# Estimates from a network trained on simulations for possibly hypothetical materials (not simulated directly)

According to ML-r²SCAN with HSE06 band edges, Ca at the Hg position (CaHg) in orthorhombic Cu2GeHgS4 [Pmn2_1, no. 31] (in the growth that favours it most) (remark: further charges may be stable) has an energy of defect formation with the Fermi level at the gap centre of 0.68 eV.

At the ML-r²SCAN+rVV10 level, Sr3GeSe3S [R3m] shows an incompressibility of 43.0 GPa.